ML estimates for materials that may not exist (not first-principles results):

ML-r²SCAN run on orthorhombic intermetallic NaMgPtGa in #36 finished: 650 nm reflectance = 71.0 %
ML-r²SCAN run on orthorhombic AgYbSb (silver ytterbium antimonide) in #62 finished: 650 nm reflectance = 39.7 %